{"compound": "amorphous Ga67Ge8Se25", "method": "an ML model of a learned potential", "ρ [g/cc]": 4.75}